None of the values below was calculated or measured; each is a machine-learned estimate of what the named method would yield. Some random noise has been added.

In this work, the separation energy per unit area (after relaxation, impurity kept on the side that minimizes the energy) for the Sb (0001)/RuB2 (110) (ruthenium diboride structure) boundary decorated with 10.6 atoms of S per square nanometre (remark: not checked against measurements) at the ML-predicted r²SCAN level is 0.02 J m-2.
If ML-predicted r²SCAN is used for a single Ag interstitial at the interface between CoSi and SiGe (110) (remark: an idealized interface), the resulting segregation energy (minimum dopant energy over interface sites minus its energy within the semiconductor) is -2.27 eV.
The relaxed adhesion energy (work per area to split the interface, minimized over which surface keeps the impurity) obtained with ML-predicted r²SCAN for Cd (0001) deposited over F at a coverage of 1/3 ML on B-terminated Mo2B (001) (CuAl2 structure) (remark: not checked against measurements) is 1.0 J m-2.
The ML-predicted r²SCAN dopant segregation energy (best interface site relative to the semiconductor interior, negative if the interface is preferred) for a single Fe interstitial in the interfacial region of Ba (bcc)/Si (001) (remark: an idealized interface) is -1.7 eV.
The ML-predicted HSE06 value of the binding energy (neutral pair from neutral constituents, positive if bound) for the B-As pair (BSi–AsSi) in zinc-blende Si<sub>0.5</sub>Ge<sub>0.5</sub> (an ordered alloy) is 1.4 eV.
Method: ML-predicted HSE06; property: pairing energy (neutral defects, isolated defects minus complex); structure: the ($\mathrm{Te_{O}}$–$\mathrm{Au_{i}}$) defect complex in C-type Sc$_{2}$O$_{3}$; value: 0.8 eV.
In this work, the E_bind for neutral defects (isolated defects minus complex) for the Nb–O complex (Nb_i–O_Si) in diamond cubic elemental silicon (Fd-3m, no. 227) at the ML-predicted HSE06 level is about 2.7 eV.
Next is an aluminum interstitial adjacent to a native oxygen interstitial (Al_i–O_i) in hafnium orthosilicate (I41/amd), where ML-predicted HSE06 puts the complex binding energy (isolated defects minus complex) for neutral pair from neutral constituents at about 5.69 eV.
Turning to a substitutional zirconium atom paired with a substitutional strontium atom in diamond (C), the ML-predicted HSE06 binding energy (positive if they attract) (between neutral defects) amounts to about 2.08 eV.
The ML-predicted HSE06 value of the binding energy of the complex (positive = bound) for neutral defects for a defect pair of B at a substitutional site and Cr at a substitutional site in α-germanium is 0.0 eV.
For the interfacial segregation energy for interstitial Au at the buried interface of CaGe (CrB type)-covered Ge (110) (remark: an idealized interface), the ML-predicted r²SCAN value is -1.7 eV.
For a layer of TiN (001) on a substrate of Pd2Si (11-21) (Fe2P structure) with 1.1e15 B atoms per square centimetre sandwiched between them (remark: this method has passed no lab check, and failed one on pairs that react), the ML-predicted r2SCAN+rVV10 work of adhesion (energy per area to part the interface into relaxed surfaces, leaving the impurity where the energy is lower) is 2.2 J m-2.
The ML-predicted HSE06 result for the pair binding energy (energy of the isolated neutral defects minus that of the neutral pair) of the nearest-neighbour configuration of one Zr atom adsorbed on the sheet and substitutional Ca on the Mo site in 1L-MoS2 is 2.1 eV.
For Sr-terminated SrMoO3 (001) (cubic perovskite structure) coated with Sb (0001), with H impurities at 8.0e14 cm⁻² at the boundary (remark: this method has passed no lab check, and failed one on pairs that react), we find the ML-predicted r2SCAN+rVV10 impurity-modified work of separation to be 0.4 J m-2.
Density functional theory with ML-predicted r²SCAN puts the segregation energy (minimum dopant energy over interface sites minus its energy within the semiconductor) for the ErSb/Si (110) interface with the Nb_i defect (remark: an idealized interface) at -1.8 eV.
The complex binding energy (positive means attraction) for neutral pair from neutral constituents for a nearest-neighbor B_{Si}–Mo_{Si} pair in Si, according to ML-predicted HSE06, is about 0.58 eV.
The ML-predicted r²SCAN result for the dopant segregation energy (positive if the dopant prefers the semiconductor interior to every interface site) of an extra F atom between lattice sites at the interface of Pt2Si (ThH2 type) on SiGe (110) (remark: an idealized interface) is 0.0 eV.
